A fitted model's guesses for possibly hypothetical materials:

Q: What does ML-r2SCAN give for Na(H2SO4)(HSO4) (P21/c)?
A: The mean electron effective mass is 0.57 m_e.

Q: What does ML-r2SCAN give for KAgTa₂Si₄O₁₄ (Cmm2)?
A: The mean electron effective mass is 3.0 m_e.

Task: estimate the ML-r2SCAN+U result for BaSr3Mn4O12 (R-3m).
Answer: mean electron effective mass 1.62 m_e

Q: What does ML-r2SCAN give for Ba₃ScRhO₆ (R3̄c)?
A: The mean electron effective mass is 4.1 m_e.

Q: What does ML-r2SCAN give for Ni₃GeS₅ (P2₁)?
A: The mean electron effective mass is 1.70 m_e.

Q: What does ML-r2SCAN give for Nd₅O₄(TeO₃)₂Cl₃ (R3m)?
A: The mean electron effective mass is 1.48 m_e.

Task: estimate the ML-r2SCAN+rVV10 result for SrBiBSe₄ (C2/m).
Answer: mean electron effective mass 0.55 m_e

Task: estimate the ML-r2SCAN+rVV10 result for Rb2MgSnF6 (Fm-3m).
Answer: mean electron effective mass 1.11 m_e

Q: What does ML-HSE06 give for Ba₃NiIrO₆ (P6₃/mcm)?
A: The mean electron effective mass is 4.5 m_e.

Q: What does ML-r2SCAN+rVV10 give for C₂₁H₁₄N₂O₃ (P2₁)?
A: The mean electron effective mass is 8.0 m_e.

Q: What does ML-r2SCAN+rVV10 give for LaAgSb₂O₅ (P422)?
A: The mean electron effective mass is 0.71 m_e.

Task: estimate the ML-r2SCAN+rVV10 result for Sr₂GeH₂IBr₃ (Cm).
Answer: mean electron effective mass 0.63 m_e

Q: What does ML-r2SCAN+rVV10 give for CaZnH4O4 (P3)?
A: The mean electron effective mass is 0.48 m_e.

Q: What does ML-r2SCAN give for Rb₄In₄GeAsS₁₁ (Pnnm)?
A: The mean electron effective mass is 1.72 m_e.

Task: estimate the ML-r2SCAN+rVV10 result for CsTl₂IBr₂ (P3̄m1).
Answer: mean electron effective mass 0.48 m_e

Task: estimate the ML-r2SCAN result for Ra₃In₂O₆ (Fd3̄m).
Answer: mean electron effective mass 0.255 m_e

Task: estimate the ML-r2SCAN+rVV10 result for Li₄Te₈As₆O₁₁ (P1̄).
Answer: mean electron effective mass 0.84 m_e

Q: What does ML-r2SCAN+U give for YCo(BO3)2 (P-1)?
A: The mean electron effective mass is 8.9 m_e.

Task: estimate the ML-r2SCAN+rVV10 result for C8H3B2Cl4MnO3 (P-1).
Answer: mean electron effective mass 14.8 m_e

Task: estimate the ML-r2SCAN result for P₃CoO₉ (I4/mmm).
Answer: mean electron effective mass 20.0 m_e

Q: What does ML-r2SCAN+rVV10 give for K2PaI2Br4 (C2/m)?
A: The mean electron effective mass is 12.8 m_e.

Task: estimate the ML-r2SCAN result for HBiOSe (Pca2₁).
Answer: mean electron effective mass 0.38 m_e

Task: estimate the ML-r2SCAN+rVV10 result for InAtCl₂ (C2/m).
Answer: mean electron effective mass 0.43 m_e

Q: What does ML-r2SCAN+rVV10 give for NaKZn₂Sb₂ (P3̄m1)?
A: The mean electron effective mass is 0.235 m_e.